Surrogate-model predictions

Cmcm VB(001) on Cmcm YSi(010) / ML-predicted r2SCAN+rVV10 / ideal work of separation: 2.46 J/m^2
Fm-3m TbAs (100) on top of I-42d CdSnAs2 (100) / ML-predicted r2SCAN+rVV10 (remark: this method failed a lab check: work of separation) / ideal work of separation: 0.52 J/m^2
Fm-3m LiH(100) on C2/m BiSe2(100) / ML-predicted r2SCAN+rVV10 / ideal work of separation: 0.41 J/m^2
Pnma YCrO3 (100) on top of Fdd2 Au2O3 (010) / ML-predicted r2SCAN+rVV10 / ideal work of separation: 2.61 J/m^2
Cmce P (010) on top of Fm-3m PbTe (110) / ML-predicted r2SCAN+rVV10 / ideal work of separation: 0.39 J/m^2
P63/mmc Ta2GaC (0001) on top of Pm-3m YZn (110) / ML-predicted r2SCAN+rVV10 / ideal work of separation: 3.48 J/m^2
C2/m Ni3Sn4 (100) on top of P4/nmm LaOCl (001) / ML-predicted r2SCAN+rVV10 (remark: this method failed a lab check: work of separation) / ideal work of separation: 0.79 J/m^2
P6222 NbGe2 (10-10) on top of C2/c BiVO4 (010) / ML-predicted r2SCAN+rVV10 (remark: this method failed a lab check: work of separation) / ideal work of separation: 1.55 J/m^2
Pbam Ru5Si3 (010) on top of C2/m Ni3Sn4 (100) / ML-predicted r2SCAN+rVV10 / ideal work of separation: 3.66 J/m^2
R3m KNO3 (11-20) on top of P3121 AlPO4 (0001) / ML-predicted r2SCAN+rVV10 / ideal work of separation: 0.8 J/m^2
Im-3m W (100) on top of Pm-3m SrHg (100) / ML-predicted r2SCAN+rVV10 / ideal work of separation: 2.35 J/m^2
Fd-3m ZnFe2O4(100) on P42/ncm AuBr(001) / ML-predicted r2SCAN+rVV10 / ideal work of separation: 0.35 J/m^2
Pm-3n V3Sb (110) on top of Im-3m Ta (100) / ML-predicted r2SCAN+rVV10 / ideal work of separation: 5.03 J/m^2
Pnma NiGe (101) on top of I222 Ag2BaSnS4 (010) / ML-predicted r2SCAN+rVV10 (remark: this method failed a lab check: work of separation) / ideal work of separation: 1.27 J/m^2
Pnma ZrGe (010) on top of I4/mmm TaNi2 (001) / ML-predicted r2SCAN+rVV10 / ideal work of separation: 3.52 J/m^2
P21/m HfTe3 (001) on top of Pm-3n W (110) / ML-predicted r2SCAN+rVV10 / ideal work of separation: 2.29 J/m^2
Pm-3m SrTl (110) on top of Pm-3m ThRh3 (111) / ML-predicted r2SCAN+rVV10 / ideal work of separation: 2.24 J/m^2
R-3m PtTe (0001) on top of Fm-3m ThP (100) / ML-predicted r2SCAN+rVV10 / ideal work of separation: 1.09 J/m^2
Cmcm Zr3AlN (021) on top of P6/mmm AlB2 (10-12) / ML-predicted r2SCAN+rVV10 / ideal work of separation: 4.28 J/m^2
Pnma Sr2Ge (100) on top of R-3m MgCN2 (01-12) / ML-predicted r2SCAN+rVV10 / ideal work of separation: 0.69 J/m^2
Pnma SrTa2O6 (100) on top of C2/c BiO2 (100) / ML-predicted r2SCAN+rVV10 / ideal work of separation: 0.83 J/m^2
Pm-3m ScPt3 (111) on top of P63/mmc Na3P (0001) / ML-predicted r2SCAN+rVV10 (remark: this method failed a lab check: work of separation) / ideal work of separation: 0.97 J/m^2
Fd-3m MgAl2O4 (110) on top of P-4m2 InGaP2 (112) [zincblende (110)] / ML-predicted r2SCAN+rVV10 / ideal work of separation: 1.19 J/m^2
Fm-3m Pd (110) on top of P-3m1 SnSe2 (0001) / ML-predicted r2SCAN+rVV10 (remark: this method failed a lab check: work of separation) / ideal work of separation: 1.98 J/m^2